Surrogate-model predictions for materials that may not exist:

Calculations on monolayer Sb2Te3 on TiN(100) with ML-r2SCAN+rVV10 with HSE06 band edges (remark: this method failed a lab check) yield an n-type barrier height of -0.45 eV.
With ML-r2SCAN+rVV10 with HSE06 band edges, we obtain for the Os (10-10)–1L SnS2 interface (remark: this method failed a lab check) an n-type barrier height of 0.84 eV.
With ML-r2SCAN+rVV10 with HSE06 band edges, we obtain for the Pd (100)–1L GeSe interface (remark: this method failed a lab check) an n-type barrier height of 0.84 eV.
With ML-r2SCAN+rVV10 with HSE06 band edges, we obtain for the Ti3C2Cl2–1L ZrS2 interface (remark: this method failed a lab check) an n-type barrier height of 0.25 eV.
Calculations on the ZrSiS–1L PtTe2 interface with ML-r2SCAN+rVV10 with HSE06 band edges (remark: this method failed a lab check) yield an n-type barrier height of 0.85 eV.
Calculations on the Cu (111)–1L WSi2N4 interface with ML-r2SCAN+rVV10 with HSE06 band edges (remark: this method failed a lab check) yield an n-type barrier height of 1.23 eV.
Calculations on the PdTe2–1L GeSe interface with ML-r2SCAN+rVV10 with HSE06 band edges (remark: this method failed a lab check) yield an n-type barrier height of 1.30 eV.
With ML-r2SCAN+rVV10 with HSE06 band edges, we obtain for monolayer WSSe (Se side down) on Ir(111) (remark: this method failed a lab check) an n-type barrier height of 1.15 eV.
With ML-r2SCAN+rVV10 with HSE06 band edges, we obtain for the ZrC (100)–1L HfSe2 interface (remark: this method failed a lab check) an n-type barrier height of 0.17 eV.
Calculations on the Fe (110)–1L α-In2Se3 (tetrahedral In down) interface with ML-r2SCAN+rVV10 with HSE06 band edges (remark: this method failed a lab check) yield an n-type barrier height of 0.36 eV.
With ML-r2SCAN+rVV10 with HSE06 band edges, we obtain for monolayer WSi2N4 on Pd(111) (remark: this method failed a lab check) an n-type barrier height of 1.34 eV.
With ML-r2SCAN+rVV10 with HSE06 band edges, we obtain for monolayer ZrSe3 on 1T-TaSe2 (remark: this method failed a lab check) an n-type barrier height of 0.52 eV.
Calculations on the Sb (01-12)–1L SnS interface with ML-r2SCAN+rVV10 with HSE06 band edges (remark: this method failed a lab check) yield an n-type barrier height of 1.06 eV.
With ML-r2SCAN+rVV10 with HSE06 band edges, we obtain for the Ti2CCl2–1L PtTe2 interface (remark: this method failed a lab check) an n-type barrier height of 0.76 eV.
Calculations on monolayer h-BN on ZrC(100) with ML-r2SCAN+rVV10 with HSE06 band edges (remark: this method failed a lab check) yield an n-type barrier height of 2.40 eV.
Calculations on monolayer ZrS2 on V(110) with ML-r2SCAN+rVV10 with HSE06 band edges (remark: this method failed a lab check) yield an n-type barrier height of 0.66 eV.